Estimated by a model fitted to DFT

HfZrO4 [Pc], complex of lithium in place of one zirconium atom and a C_i interstitial, an ordered alloy
functional: surrogate HSE06
energy lowering upon pairing, Li_Zr(-3) + C_i(0) → Li_Zr–C_i(-3): 1 eV

monoclinic HfO2, nearest-neighbour configuration of one P atom in place of a host O atom and the Cu interstitial
functional: ML-predicted HSE06
remark: shallow levels aren't counted
location of ε(0/-2) above the valence band edge: 5.07 eV

hafnon, HfSiO4, one La atom in place of a host Hf atom with interstitial Na as its nearest neighbour
functional: ML-predicted HSE06
remark: shallow levels aren't counted
0/-2 level below the conduction band minimum: 0.71 eV

alpha-quartz GeO2, single Ag atom replacing Ge in the first coordination shell of Si occupying one Ge site
functional: ML-HSE06
stabilization energy of the pair in Ag_Ge(+1) + Si_Ge(0) → Ag_Ge–Si_Ge(+1): 0.41 eV

wurtzite BeO, complex of the F-on-O substitution and S occupying one O site at nearest-neighbour separation
functional: ML-HSE06
remark: shallow levels aren't counted
ε(+3/+2) − E_V: 0.47 eV

wurtzite AlN, first-neighbour pair formed by one Cl atom in place of a host N atom and Cl substituting for N
functional: ML-HSE06
remark: shallow levels aren't counted
+2/+1 level relative to the VBM: 4.69 eV

θ-Al2O3, zinc substituting for aluminum beside substitutional tantalum on the aluminum sublattice
functional: ML-HSE06
complex binding energy with E_F at the valence band's top: -0.21 eV

β-Si3N4, Te_N substitution beside I on the N site
functional: ML-predicted HSE06
remark: shallow levels aren't counted
+3/+1 transition level relative to the CBM (downward): 2.87 eV

diamond-cubic Ge [Fd-3m], 1NN complex of Te occupying one Ge site with one Bi atom in place of a host Ge atom
functional: surrogate HSE06
energy gain upon Bi_Ge(+1) + Te_Ge(+2) → Bi_Ge–Te_Ge(+3): -0.69 eV

α-quartz SiO2 [P3221], substitutional nitrogen on the oxygen sublattice next to a niobium atom occupying a silicon site
functional: ML-predicted HSE06
binding energy (positive if they attract) (N_O(+1) + Nb_Si(+1) → N_O–Nb_Si(+2)): -1 eV

A-type La2O3, interstitial vanadium atom next to an interstitial N atom
functional: ML-estimated DFT-HSE06
Eb (energy released on pairing) for N(i)[-] + vanadium(i)[-] ⇌ (N(i)–vanadium(i))[2-]: 0.54 eV

fluorite CeO2, Mn on the Ce sublattice adjacent to Ga on the Ce sublattice
functional: ML-HSE06
stabilization energy of the pair in Ga_Ce(-1) + Mn_Ce(-1) → Ga_Ce–Mn_Ce(-2): 0.3 eV

4H-SiC [P63mc], Te_C substitution beside B at a Si site
functional: surrogate HSE06
E_B (neutral): 4.01 eV

In0.5Ga0.5As, with In and Ga in alternate (001) planes (the real alloy is mostly random), P atom occupying a Ga site paired with substitutional Sc on the Ga sublattice
functional: ML-predicted HSE06
remark: shallow levels aren't counted
E_C − ε(+2/+1): 0.16 eV

wurtzite GaN, 1NN complex of one Be atom in an interstitial position with one H atom in an interstitial position
functional: ML-HSE06
binding energy (positive if they attract) (Be_i(+2) + H_i(-1) → Be_i–H_i(+1)): 2.06 eV

TiO2 [I41/amd], Co migration by the interstitial mechanism, anatase, charge +1
functional: ML-HSE06
migration energy: 0.88 eV

Y3Al5O12 [Ia-3d], +3 state of Ga interstitial, garnet
functional: estimated HSE06
energy barrier for diffusion (excluding formation): 0.85 eV

CdTe [F-43m], Sb in interstitial configuration, q = +5, zinc-blende
functional: estimated HSE06
energy barrier for diffusion (excluding formation): 1.58 eV

fluorite-type CoSi2, Sc_Co with a neighbouring V_Co
functional: ML-r2SCAN
migration energy: 2.95 eV

h-BN [P63/mmc], N on B's site next to a vacancy of B
functional: ML-HSE06
remark: shallow levels aren't counted
0/-1 thermodynamic level (from VBM): 2.67 eV

monoclinic ZrO2 [P21/c], nearest-neighbour configuration of an extra Li atom between lattice sites and Li at an interstitial site
functional: surrogate HSE06
E_B (neutral): 0.56 eV

zinc-blende ZnS, substitutional As on the Zn sublattice next to substitutional P on the S sublattice
functional: ML-estimated HSE06
binding energy (positive if they attract) (As_Zn(+1) + P_S(+1) → As_Zn–P_S(+2)): 0.37 eV

Si, Si-site Pd with an adjacent Si vacancy carrying total charge -1, diamond-cubic
functional: estimated HSE06
rate-limiting migration barrier: 1.27 eV

cubic Sc2O3 [Ia-3], interstitial Na beside the O vacancy
functional: ML-HSE06
binding energy (positive if they attract) (Fermi level at mid-gap): -0.34 eV